{"compound": "MoReS3Cl", "space_group": "P-1", "method": "ML-r²SCAN+rVV10", "dE_g/dP [meV/GPa]": -17}
{"compound": "ordered Si₀.₄Ge₀.₆O₂", "space_group": "P6̄2m, #189", "method": "ML-DFT-r2SCAN", "dE_g/dP [meV/GPa]": 54}